Read every value below as a machine-learned estimate of what the stated method would give, not as a calculation or measurement. Some random noise has been added.

With the ML-estimated HSE06 functional, the binding energy (positive if they attract) (between neutral defects) for Al_{i}-N_{Ge} in zinc-blende SiGe (#216, ordered mixed crystal) works out to 3.6 eV.
Checked the ML-estimated HSE06 complex binding energy for neutral defects (positive means attraction) for the La-Se pair (La_Ge–Se_Ge) in diamond-cubic germanium (#227) and got 2.66 eV.
For reference, the ML-estimated HSE06 total complex binding energy (summed formation energies of the neutral constituents minus that of the neutral cluster) for the Te2CV cluster in diamond cubic Si is 6.6 eV.
Here the interstitial trapping energy for a single Al interstitial added to the Ga3V cluster in germanium (remark: all defects neutral) is given by ML-estimated HSE06 as 4.31 eV.
The ML-estimated HSE06 value of the attachment energy (one extra neutral interstitial joining a neutral cluster, positive if bound) for Nb at an interstitial site held at a dopant-vacancy complex of composition Be3V in α-Ge is 1.8 eV.
We consider substitutional F on the Si site paired with substitutional Se on the Si site in zincblende SiGe (F-43m, no. 216, an ordered alloy), for which the ML-estimated HSE06 binding energy (positive if they attract) (between neutral defects) is 0.9 eV.
ML-estimated HSE06 binding energy (neutral defects, isolated defects minus complex) for Zr on Ge's site next to interstitial Ti in diamond-cubic Ge (Fd-3m): about 1.9 eV.
The ML-estimated HSE06 functional places the pair binding energy for neutral pair from neutral constituents (positive means attraction) for Al on Si's site next to interstitial Ta in zinc-blende SiGe (F-43m, an ordered alloy) at 1.6 eV.
The ML-estimated HSE06 result for the binding energy (positive if they attract) (between neutral defects) of the iron–oxygen complex (Fe_Si–O_Si) in silicon-I is 1.8 eV.
ML-estimated HSE06 | a complex of a vanadium-on-Si substitution and a Ba-on-Si substitution in zinc-blende Si₀.₅Ge₀.₅ (chemically ordered alloy) | binding energy (neutral pair from neutral constituents, positive if bound) | 2.1 eV
In ML-estimated HSE06, the E_b (energy cost of separating the pair) for neutral pair from neutral constituents associated with a defect pair of chromium at an interstitial site and niobium at an interstitial site (Crᵢ–Nbᵢ) in zinc-blende SiGe (an ordered alloy) is 0.8 eV.
